# Learned estimates of DFT results for real and hypothetical materials

crystal & space group & functional & room-temperature resistivity [micro-ohm cm] \\
\hline
hexagonal TaLa2LiB21 & P-62c, no. 190 & ML-r2SCAN & 19.6 \\
cubic In7Pt3 & Im-3m, no. 229 & ML-r2SCAN & 13.3 \\